# Machine-learning estimates for materials that may not exist

Calculations on a neutral vacancy on the Ba sublattice (V_Ba) in Ba₆Sr₂Sc (C2/m) (Ba-rich conditions) with ML-DFT-r2SCAN yield an E_f of 0.89 eV.
Calculations on a neutral vacancy on the N sublattice (V_N) in Tb₂(CN₂)₃ (C2/m) (N-rich conditions) with ML-DFT-r2SCAN yield an E_f of 3.13 eV.